Learned estimates of DFT results for known or invented materials.

| Crystal | Space group | Functional | Remark | Result |
|---|---|---|---|---|
| amorphous Ho0.7Mg0.3O1.35/4H-SiC heterojunction | - | ML-r²SCAN with hybrid band edges | a learned potential made the glass; this method failed a lab check; 4f levels left out | electron tunneling barrier -0.1 eV |
| PtPbCs4O6 | C2 | ML-r²SCAN | - | conduction-band effective mass 1.9 m₀ |
| In0.5Al0.0625Ga0.4375As/CdSe on InAs0.6875P0.3125(001) | - | ML-HSE06 with spin–orbit coupling | this method failed a lab check | electron barrier from In0.5Al0.0625Ga0.4375As into CdSe 0.0 eV |
| β-Al1.5In0.5O3/β-Al0.5In0.25Ga1.25O3 heterostructure on a (001) β-Ga2O3 substrate | - | an ML model of a dielectric-dependent hybrid with spin–orbit coupling | this method failed a lab check | hole barrier from β-Al1.5In0.5O3 into β-Al0.5In0.25Ga1.25O3 -0.3 eV |
| a-Bi2O3–Nb2O5–GeO2–ZrO2 (54.8 mol% Bi2O3, 19.1 mol% Nb2O5, 17.4 mol% GeO2, 8.7 mol% ZrO2) | - | ML-r²SCAN | a learned potential made the glass | static dielectric constant ε0 26 |
| a-La2O3–SiO2–Al2O3 (39.3 mol% La2O3, 51.9 mol% SiO2, 8.9 mol% Al2O3) | - | ML-r²SCAN+rVV10 | a learned potential made the glass | energy of formation ΔEf -3.5 eV/atom |
| a-Ta73C16N11 (at.%, 2.398 g/cc) | - | ML-r²SCAN+rVV10 | a learned potential made the glass | energy of formation ΔEf -0.2 eV/atom |
| Ga2FeSbO6 | R3m | ML-r²SCAN | - | high-frequency dielectric constant 5.0 |